## GaNaCs$_2$As$_2$ (Ibam)
ML-r²SCAN+rVV10 results
estimated bandgap energy: 1.38 eV

## Au$_2$Ta$_3$ (I4/mmm), (101) surface
ML-DFT (r2SCAN) results
work function: 4.10 eV